{"compound": "BaP2O6 (barium metaphosphate)", "space_group": "C2/c", "system": "vacant P site (VP)", "method": "ML-r2SCAN with HSE06 band edges", "remark": "further charges may be stable", "trap level Et − Ev (1-/0) [eV]": 2.91}
{"compound": "BaLaAuTeSe2", "space_group": "Cmcm", "system": "F on Se's site", "method": "ML-r2SCAN+rVV10 with HSE06 band edges", "remark": "further charges may be stable", "trap level Et − Ev (1-/0) [eV]": 1.06}
{"compound": "Y3GaTe6", "space_group": "Cmc21", "system": "antisite Ga on the Te sublattice (GaTe)", "method": "ML-DD-RSH-CAM", "remark": "further charges may be stable", "trap level Et − Ev (1-/0) [eV]": 1.23}
{"compound": "In6WO12", "space_group": "R-3", "system": "Cr substituting for In (CrIn)", "method": "ML-DD-RSH-CAM", "remark": "further charges may be stable", "trap level Et − Ev (1-/0) [eV]": 4.16}
{"compound": "SrNaAsO4", "space_group": "Cmcm", "system": "antisite Na on the Sr sublattice (NaSr)", "method": "ML-r2SCAN with HSE06 band edges", "remark": "further charges may be stable", "trap level Et − Ev (1-/0) [eV]": 1.66}
{"compound": "orthorhombic calcium bismuth tantalate", "system": "vanadium substituting for Ta", "method": "ML-r2SCAN with HSE06 band edges", "remark": "further charges may be stable", "trap level Et − Ev (1-/0) [eV]": 2.43}
{"compound": "BaCuPuSe3", "space_group": "Cmcm", "system": "C on Se's site", "method": "ML-r2SCAN with HSE06 band edges", "remark": "further charges may be stable", "trap level Et − Ev (1-/0) [eV]": 0.56}
{"compound": "CaMgS2", "space_group": "P4/mmm", "system": "S vacancy", "method": "ML-r2SCAN with HSE06 band edges", "remark": "further charges may be stable", "trap level Et − Ev (1-/0) [eV]": 3.58}
{"compound": "K2TiO3", "space_group": "Cmcm", "system": "K vacancy", "method": "ML-r2SCAN with HSE06 band edges", "remark": "further charges may be stable", "trap level Et − Ev (1-/0) [eV]": 1.08}
{"compound": "BeTcHgC6F11", "space_group": "C2/c", "system": "H interstitial (H_i)", "method": "ML-DD-RSH-CAM", "remark": "further charges may be stable", "trap level Et − Ev (1-/0) [eV]": 4.59}
{"compound": "CaSO4 (anhydrous calcium sulfate)", "space_group": "Pnma", "system": "Li substituting for Ca (LiCa)", "method": "ML-r2SCAN with HSE06 band edges", "remark": "further charges may be stable", "trap level Et − Ev (1-/0) [eV]": 1.58}
{"compound": "Sr2TaN3", "space_group": "C2/c", "system": "Sr vacancy", "method": "ML-r2SCAN+rVV10 with HSE06 band edges", "remark": "further charges may be stable", "trap level Et − Ev (1-/0) [eV]": 0.60}
{"compound": "Ga9Sb7Se9", "space_group": "R3", "system": "vacant Se site (VSe)", "method": "ML-r2SCAN+rVV10 with HSE06 band edges", "remark": "further charges may be stable", "trap level Et − Ev (1-/0) [eV]": 1.03}
{"compound": "Al3Si10P3", "space_group": "Pmm2", "system": "vacant P site (VP)", "method": "ML-r2SCAN+rVV10 with HSE06 band edges", "remark": "further charges may be stable", "trap level Et − Ev (1-/0) [eV]": 0.83}
{"compound": "Sr2MgAsP", "space_group": "Cmc21", "system": "Cu substituting for Mg (CuMg)", "method": "ML-r2SCAN with HSE06 band edges", "remark": "further charges may be stable", "trap level Et − Ev (1-/0) [eV]": 0.49}
{"compound": "AgCdO3·H2O", "space_group": "Pnma", "system": "vacant O site (VO)", "method": "ML-r2SCAN+rVV10 with HSE06 band edges", "remark": "further charges may be stable", "trap level Et − Ev (1-/0) [eV]": 1.55}